Estimated by a model fitted to DFT

YAg(100)/GaS(0001) interface / ML-r²SCAN+rVV10 (remark: this method failed a lab check: work of separation) / work of separation W_sep: 1.13 J/m²
Ti3B4(001)/CuInO2(11-20) interface / ML-r²SCAN+rVV10 (remark: this method failed a lab check: work of separation) / work of separation W_sep: 2.73 J/m²